Estimates, from a fitted model

Columns: ML-estimated volume per atom [Å³]; ML-estimated thermal conductivity λ [W/mK]; ML-estimated bulk modulus [GPa]
Ho₀.₉₇Dy₀.₀₃NiSb | 20.7, 3.0, 100
HoMnB4 | 9.61, 19, 203
CrGe₂ | 14.39, 3.9, 118
Mn₀.₁₃Cu₀.₈₇SeO₃ | 12.96, 2.3, 52
Be₃B₂Ge₆O₁₈ | 11.32, 5.4, 117
OsS₀.₄Se₁.₆ | 16.95, 8.0, 180
CaF₂H₈O₂Sr₄Mg₂ | 13.12, 2.2, 55
VTl₂Ta₆Cl₁₈ | 23.2, 1.5, 31.8
Pt₂DyB₂ | 14.02, 19, 190
Eu₃Ge₂P₄ | 23.9, 2.5, 54
CAsON₂P₂F₅ | 15.39, 1.4, 10.4
Cs₂AgBiBr₅.₆I₀.₄ (Fm3̄m) | 36.7, 0.32, 22.9
SiPO₃ | 14.46, 8, 24.5
Zn0.05Ni2.95Se2 | 15.18, 18, 107
LiBi2S3Cl | 23.6, 0.67, 35.1
H10C2IO2F3 | 10.80, 1.0, 10.5
CuErSb₂ | 22.1, 21, 75
SnMgO₃ | 11.13, 11, 163
Ga₈Ta₄Sc | 16.43, 16, 139
NaO₄F | 13.31, 1.8, 17.6
AlSe₂ | 25.7, 2.3, 22.5
Ce₀.₉Eu₀.₁O₁.₉₂₅ | 13.49, 7.3, 194
YbRb₃P₂O₈ | 15.71, 2.5, 57
CeSCl | 24.4, 1.4, 65
BaPr | 47.5, 10, 15.4
InP₀.₆₂Sb₀.₃₈ | 28.5, 7.3, 60
ZnYbO₃ | 11.70, 5.0, 162
Rh₂Te₂SO₁₀ | 13.26, 2.4, 55
Ag₂C₄O₃ (Pbca) | 13.26, 1.8, 29.0
Ge₀.₁Sn₀.₉B₄S₇ | 17.34, 2.7, 43.2
Mg0.6Cu2.4V2O8 | 12.03, 2.0, 81
FeH₂C₂NClF₃ | 13.63, 1.8, 16.7